Estimates for ideal, clean interfaces

{"compound": "film of monoclinic Ni3Sn4 (001) on cubic Ti2C (100)", "method": "ML-r2SCAN+rVV10", "work of separation [J/m²]": 2.5}